Estimated by a model fitted to DFT

[ML-r²SCAN+rVV10] NbGa3 (001) (I4/mmm)/NdSe2 (100) (P21/c) (remark: this method failed a lab check: work of separation): work of separation = 1.3 J/m²